Surrogate-model predictions

I4/m Zr5Te4(100) on P21/m ZrSe3(101) by ML-r2SCAN+rVV10 (remark: this method failed a lab check: work of separation) → interfacial work of separation 0.46 J/m2
Fe(110)/C49-type TiSi2(001) by ML-r2SCAN+rVV10 (remark: this method has passed no lab check, and failed one on pairs that react) → interfacial work of separation 3.96 J/m2
β-KBiS2(10-14) on top of GaSe(0001) [P63/mmc] by ML-r2SCAN+rVV10 → interfacial work of separation 0.27 J/m2
orthorhombic SrSn(001) on top of rhombohedral RbTbSe2(10-14) by ML-r2SCAN+rVV10 (remark: this method failed a lab check: work of separation) → interfacial work of separation 0.54 J/m2
P4/mmm TaRu(101) on Fm-3m Ca(100) by ML-r2SCAN+rVV10 → interfacial work of separation 2.16 J/m2
tetragonal Y2BiO2(001) on top of tetragonal WO3(001) by ML-r2SCAN+rVV10 (remark: this method failed a lab check: work of separation) → interfacial work of separation 2.85 J/m2
hexagonal Zn(10-10) on top of tetragonal MoO2(100) by ML-r2SCAN+rVV10 → interfacial work of separation 1.09 J/m2
cubic Co2MnSi(110) on top of orthorhombic ScSi(010) by ML-r2SCAN+rVV10 → interfacial work of separation 2.85 J/m2